Machine-learning estimates, not calculations

{"formula": "YFeO3(100)/Y2O3(110)", "xc": "ML-predicted r2SCAN+rVV10", "work of separation [J m-2]": 1.8}
{"formula": "I4/mmm La2BiO2(103) on I4/mmm Pt2Si(100)", "xc": "ML-predicted r2SCAN+rVV10", "work of separation [J m-2]": 1.7}
{"formula": "Co2FeAl(110)/ZnGa2O4(100)", "xc": "ML-predicted r2SCAN+rVV10", "remark": "this method failed a lab check: work of separation", "work of separation [J m-2]": 2.4}
{"formula": "Pd(110)/CsAu(110)", "xc": "ML-predicted r2SCAN+rVV10", "remark": "this method failed a lab check: work of separation", "work of separation [J m-2]": 1.6}
{"formula": "Cmcm NiB(111) on P63/mmc Be(0001)", "xc": "ML-predicted r2SCAN+rVV10", "work of separation [J m-2]": 3.3}
{"formula": "Pm-3m Ba3SnO(100) on I-4 Cu2ZnSnS4(001)", "xc": "ML-predicted r2SCAN+rVV10", "remark": "this method failed a lab check: work of separation", "work of separation [J m-2]": 2.3}
{"formula": "Pd3P2S8(0001)/Sm2O2S(0001)", "xc": "ML-predicted r2SCAN+rVV10", "work of separation [J m-2]": 0.3}
{"formula": "Cmce Ga(111) on Cmcm NaAlF4(010)", "xc": "ML-predicted r2SCAN+rVV10", "remark": "this method failed a lab check: work of separation", "work of separation [J m-2]": 0.3}
{"formula": "Pt(110)/Sb2Se3(100)", "xc": "ML-predicted r2SCAN+rVV10", "remark": "this method failed a lab check: work of separation", "work of separation [J m-2]": 2.2}
{"formula": "TiSb2(110)/CuAl2(211)", "xc": "ML-predicted r2SCAN+rVV10", "work of separation [J m-2]": 1.9}
{"formula": "Tm(0001)/HfTe2(0001)", "xc": "ML-predicted r2SCAN+rVV10", "work of separation [J m-2]": 1.8}
{"formula": "hexagonal YSi2(10-11)/PdSi(101)", "xc": "ML-predicted r2SCAN+rVV10", "work of separation [J m-2]": 1.9}
{"formula": "TbHg(100)/As2Te3(201)", "xc": "ML-predicted r2SCAN+rVV10", "remark": "this method failed a lab check: work of separation", "work of separation [J m-2]": 2.8}
{"formula": "Bi2O2Te(112)/Ba2ZnBi2(011)", "xc": "ML-predicted r2SCAN+rVV10", "work of separation [J m-2]": 0.9}
{"formula": "CoGe2(111)/W2B(211)", "xc": "ML-predicted r2SCAN+rVV10", "work of separation [J m-2]": 3.5}
{"formula": "PtSn2(110)/MoP(10-10)", "xc": "ML-predicted r2SCAN+rVV10", "work of separation [J m-2]": 1.5}
{"formula": "LaSb5O12(10-14)/CsBr(110)", "xc": "ML-predicted r2SCAN+rVV10", "work of separation [J m-2]": 0.5}
{"formula": "TbMg(100)/MnPt(110)", "xc": "ML-predicted r2SCAN+rVV10", "work of separation [J m-2]": 3.4}
{"formula": "Pt(111) on YAlO3(001)", "xc": "ML-predicted r2SCAN+rVV10", "remark": "this method failed a lab check: a work of adhesion's change between two substrates", "work of separation [J m-2]": 1.5}
{"formula": "Pt2Si(100)/MgTiO3(01-12)", "xc": "ML-predicted r2SCAN+rVV10", "remark": "this method failed a lab check: work of separation", "work of separation [J m-2]": 1.2}
{"formula": "MgI2(0001)/DyCl3(021)", "xc": "ML-predicted r2SCAN+rVV10", "work of separation [J m-2]": 0.1}
{"formula": "Pd2B(010)/Ca4P2O(001)", "xc": "ML-predicted r2SCAN+rVV10", "remark": "this method failed a lab check: work of separation", "work of separation [J m-2]": 1.9}
{"formula": "Ir(001) on Mo-terminated MoB2(0001)", "xc": "ML-predicted r2SCAN+rVV10", "remark": "this method has passed no lab check, and failed one on pairs that react", "work of separation [J m-2]": 6.6}
{"formula": "MoSi2(101)/Zr2Si(211)", "xc": "ML-predicted r2SCAN+rVV10", "work of separation [J m-2]": 3.7}